Properties predicted by machine learning:

Q: What does an ML model of a dielectric-dependent hybrid with spin–orbit coupling give for the Ba0.5Sr0.5TiO3/AgTaO3 heterojunction grown on Ba0.5Sr0.5TiO3(001) (remark: this method failed a lab check)?
A: The electron barrier from the first layer into the second is 0.25 eV.

Q: What does ML-r2SCAN give for cubic Ag2 Cd4 Ga4 S11 (space group F-43m)?
A: The mean lattice thermal conductivity with one isotope of each element at 300 K by the Boltzmann equation in r2SCAN is 1.49 W/(m K).

Task: estimate the ML-DD-RSH-CAM result for Si on Al's site in GaAl3As4 (space group P-43m) (remark: further charges may be stable).
Answer: transition level above valence band (+1/0) 2.08 eV

Task: estimate the ML-r2SCAN result for an isolated Si solute atom in hexagonal zirconium (space group P6/mmm).
Answer: heat of solution from its element -0.95 eV

Q: What does ML-r²SCAN with HSE06 band edges give for Mo_Ga in orthorhombic gallium(III) molybdate (space group Pba2) (remark: further charges may be stable)?
A: The transition level above valence band (+1/0) is 3.28 eV.

Task: estimate the ML model of a dielectric-dependent hybrid with spin–orbit coupling result for β-Al0.75In0.25GaO3/β-Al1.5In0.25Ga0.25O3 on β-Ga2O3(010) (remark: this method failed a lab check).
Answer: electron barrier from the first layer into the second 0.46 eV

Task: estimate the ML-r2SCAN result for a-Si0.88Y0.12O1.94 (remark: a learned potential made the glass).
Answer: formation energy -3.01 eV/atom

Task: estimate the ML-r²SCAN+rVV10 result for the (001) face of orthorhombic Ba1 Cu2 Ge1 S2 Te2 (space group Fmm2).
Answer: surface energy 0.50 J/m2

Task: estimate the ML-RPBE result for the (101) face of triclinic Au2 Pd3 (space group P-1).
Answer: adsorption energy of H by RPBE -0.30 eV

Task: estimate the ML-r2SCAN result for monoclinic Ca3 Ge4 Ir2 (space group C2/m).
Answer: shear modulus 40.4 GPa

Q: What does ML-r2SCAN give for tetragonal La1 Mg1 Sn6 (space group P4/mmm)?
A: The estimated band gap is 0.00 eV.

Q: What does ML-r2SCAN give for orthorhombic Mg3 Pt12 Sc2 Zn8 (space group Amm2)?
A: The bulk modulus is 163 GPa.

Q: What does ML-r2SCAN give for Zn_Cu in cuprite dicopper oxide (remark: further charges may be stable)?
A: The transition level above valence band (+1/0) is 1.25 eV.

Task: estimate the ML-r2SCAN result for tetragonal F20 In6 Li1 Tl1 (space group I4/mmm).
Answer: formation energy -2.81 eV/atom

Q: What does ML-r2SCAN give for the (010) face of monoclinic Ca1 Ge2 O6 Zn1 (space group C2/c)?
A: The surface energy is 0.82 J/m2.

Q: What does ML-r2SCAN give for the Au–Co exchange defect in tetragonal Al6 Au2 Co5 (space group I4/mmm) (charge: 0)?
A: The energy to exchange two nearby atoms is 0.31 eV.